Estimates for ideal, clean interfaces

{"formula": "orthorhombic K2Se3(110)/monoclinic YNbO4(22-1) interface", "xc": "ML-r2SCAN+rVV10", "work of separation [J/m²]": 0.71}
{"formula": "hexagonal Co(10-10)/orthorhombic SiSe2(110) interface", "xc": "ML-r2SCAN+rVV10", "remark": "this method failed a lab check: work of separation", "work of separation [J/m²]": 0.8}
{"formula": "interface between Fe(110) and GeO2(110) (rutile type)", "xc": "ML-r2SCAN+rVV10", "remark": "this method failed a lab check: a work of adhesion's change between two substrates", "work of separation [J/m²]": 1.88}
{"formula": "cubic LuS(100)/monoclinic Sc2Si2O7(110) interface", "xc": "ML-r2SCAN+rVV10", "remark": "this method failed a lab check: work of separation", "work of separation [J/m²]": 1.19}
{"formula": "monoclinic TaSb2(001)/cubic Pt(100) interface", "xc": "ML-r2SCAN+rVV10", "work of separation [J/m²]": 4.58}
{"formula": "trigonal Ti2O(10-10)/orthorhombic SrCaGe(100) interface", "xc": "ML-r2SCAN+rVV10", "remark": "this method failed a lab check: work of separation", "work of separation [J/m²]": 1.7}
{"formula": "hexagonal MgB2(10-10)/trigonal PtSe2(0001) interface", "xc": "ML-r2SCAN+rVV10", "work of separation [J/m²]": 1.16}
{"formula": "cubic ScPt3(100)/orthorhombic BaPd(010) interface", "xc": "ML-r2SCAN+rVV10", "work of separation [J/m²]": 2.06}
{"formula": "tetragonal W2B(101)/monoclinic Pt5Se4(001) interface", "xc": "ML-r2SCAN+rVV10", "work of separation [J/m²]": 2.81}
{"formula": "monoclinic ZrTe3(001)/hexagonal VB2(10-11) interface", "xc": "ML-r2SCAN+rVV10", "work of separation [J/m²]": 0.96}
{"formula": "cubic Ag(110)/orthorhombic Si2CN4(100) interface", "xc": "ML-r2SCAN+rVV10", "remark": "this method failed a lab check: work of separation", "work of separation [J/m²]": 0.89}
{"formula": "Pmn21 WTe2(001) on P6/mmm ThNi2(0001)", "xc": "ML-r2SCAN+rVV10", "work of separation [J/m²]": 1.42}
{"formula": "tetragonal MoO2(101)/orthorhombic ZrSi2(001) interface", "xc": "ML-r2SCAN+rVV10", "work of separation [J/m²]": 2.35}
{"formula": "interface between NiAl(110) and B-terminated CuAl2-type W2B(001)", "xc": "ML-r2SCAN+rVV10", "remark": "this method has passed no lab check, and failed one on pairs that react", "work of separation [J/m²]": 3.57}
{"formula": "cubic V(100)/orthorhombic Ga(100) interface", "xc": "ML-r2SCAN+rVV10", "work of separation [J/m²]": 3.73}
{"formula": "R3m NiS(02-21) on Fm-3m Pt(111)", "xc": "ML-r2SCAN+rVV10", "work of separation [J/m²]": 2.46}